Estimates, from a fitted model

# ML-estimated band gap E_g [electronvolts]; ML-estimated incompressibility [GPa]; ML-estimated electronic permittivity
InVS2O8 | 2.78 27 3.20
KInW3O8 | 1.40 140 5.3
Cd0.34SeZn0.66 | 2.25 60 6.0
TeO1.99S0.01 | 3.59 49 5.2
V2Zn2.08Ca0.92Bi4O14 | 2.58 72 4.66
K4Bi0.5Si0.5As3Se7 | 1.59 18 5.9
Pb0.89Sn0.11O | 2.21 27 6.4
CaW0.5Mo0.5O4 | 4.39 80 3.76
Cu(BrO3)2 | 2.82 23 3.51
Ga0.4In0.6P [F-43m] | 1.83 76 9.3
CeIN | 2.31 36 6.7
Co2.91Sc0.09O4 | 1.52 220 7.1
Ge2Te3 | 1.02 24 13.0
Mn0.3Zn0.7Se | 2.86 59 5.9
Au0.95Cu0.05AlSe2 | 2.05 62 6.8
Sr2YNO6 [P2_1/c] | 3.65 110 3.48